{"formula": "SrSn0.25Ti0.75O3–PbTiO3 heterointerface, pseudomorphic on BaTiO3(001)", "xc": "an ML model of a dielectric-dependent hybrid with spin–orbit coupling", "remark": "this method failed a lab check", "valence band offset (first layer relative to the second layer) [eV]": -1.1}
{"formula": "TiNi6Ge", "sg": "P4/mmm", "case": "(211) surface", "xc": "ML-GGA-PBEsol", "workfunction [eV]": 4.7}
{"formula": "MgSe2", "sg": "Pa-3", "case": "F-on-Se substitution", "xc": "ML-DD-RSH-CAM", "remark": "further charges may be stable", "acceptor ionization energy (0/-) [eV]": 1.1}
{"formula": "amorphous Si43Ta27Sr24Ce6 oxynitride with 11% N", "xc": "an ML model of a learned potential", "mass density (ρ) [g/cm3]": 4.7}
{"formula": "β-Al1.5Ga0.5O3–β-Al0.75Ga1.25O3 heterointerface, pseudomorphic on β-Ga2O3(010)", "xc": "an ML model of a dielectric-dependent hybrid with spin–orbit coupling", "remark": "this method failed a lab check", "conduction band offset (second layer relative to the first layer) [eV]": -0.7}
{"formula": "LuRu on amorphous Al2O3", "xc": "ML-r2SCAN meta-GGA", "remark": "a learned potential made the glass", "work of adhesion Wad for rigid separation [J/m^2]": 3.0}
{"formula": "TiB2 deposited on Ga2AsP(001)", "xc": "ML-r2SCAN meta-GGA", "specific interface energy γi [J/m^2]": 2.1}
{"formula": "KTa0.5Sb0.5O3–SrHfO3 heterointerface, pseudomorphic on KTaO3(001)", "xc": "an ML model of a dielectric-dependent hybrid with spin–orbit coupling", "remark": "this method failed a lab check", "conduction band offset (second layer relative to the first layer) [eV]": 1.5}